# Predictions of a model fitted to DFT for possibly hypothetical materials

With ML-r2SCAN meta-GGA, we obtain for a-Ba0.39Lu0.26Si0.21Hf0.14O1.48 (remark: a learned potential made the glass) a static dielectric constant of 13.
With ML-HSE06 + spin-orbit coupling, we obtain for the Hg0.375Mg0.625S0.8125Te0.1875/Al0.75Ga0.25As0.6875Sb0.3125 heterojunction, pseudomorphic on InP(001) (remark: this method failed a lab check) an electron barrier from the first layer into the second of 0.9 eV.
Calculations on H in an interstitial position in CsAg5Te3 (P42/mnm, No. 136) with ML-HSE06 hybrid DFT (remark: further charges may be stable) yield a transition level above valence band (+1/0) of 0.5 eV.
With ML-r2SCAN+rVV10, we obtain for the (10-14) surface plane of Cs4BaCl6 (R-3c, No. 167) a surface energy of 0.3 J/m2.
With ML-r2SCAN meta-GGA, we obtain for Y2Zr4Pt2C2O19 (Fd-3m, No. 227) (at a temperature of 300 K) an isotopically pure lattice thermal conductivity of 4 W/(m K).
With ML-r2SCAN with HSE06 band edges, we obtain for vanadium incorporated on the As sublattice in orthorhombic As2O5 (remark: further charges may be stable) a transition level above valence band (+1/0) of 1.1 eV.
Calculations on the (13-3) surface plane of Ga2S3 (Cc, No. 9) with ML-r2SCAN+rVV10 yield an ionization energy of 6.4 eV.
Calculations on Li4Mg5Si5Ag6S20 (Cmcm, No. 63) with ML-r2SCAN meta-GGA yield an electronic permittivity by r2SCAN of 4.8.
With ML-RPBE, we obtain for the (001) surface plane of CaAl2O4 (P21/m, No. 11) an adsorption energy of H by RPBE of 1.3 eV.
With ML-r2SCAN+rVV10, we obtain for the (001) surface plane of HgGaI4 (P-1, No. 2) an ionization energy of 6.4 eV.
Calculations on P incorporated on the S sublattice in 2H beta-CuSCN with ML-DD-RSH-CAM (remark: further charges may be stable) yield a transition level above valence band (0/-1) of 2.2 eV.
Calculations on La incorporated on the Ba sublattice in Ba2Sn3O8 (C2/m, No. 12) (in the growth environment that most promotes this defect) with ML-r2SCAN with HSE06 band edges (remark: further charges may be stable) yield a formation energy with Fermi level in mid gap of -1.0 eV.
Calculations on a-Ba0.26As0.28Sb0.46 with ML-r2SCAN+rVV10 (remark: a learned potential made the glass) yield a formation energy of -0.5 eV/atom.
Calculations on C on As's site in FeAs4 (C2221) with ML-r2SCAN with HSE06 band edges (remark: further charges may be stable) yield a transition level above valence band (0/-1) of 0.7 eV.
Calculations on a-Ge0.3As0.21Se0.42S0.07 with an ML model of a learned potential yield a density of 4.3 g/cm³.
With ML-DD-RSH-CAM, we obtain for Se vacancy in BaScCuSe3 (Cmcm) (remark: further charges may be stable) a transition level above valence band (+1/0) of 1.4 eV.